orthorhombic lithium nickel orthosilicate (Pmn2₁); ML-r²SCAN; me*: 17 m₀
orthorhombic ScPoI (Pmmn); ML-r2SCAN+rVV10; me*: 0.9 m₀